Task: estimate the ML-RPBE result for the Pd19Pb5(116) surface (#123).
Answer: O adsorption energy (RPBE) 1.37 eV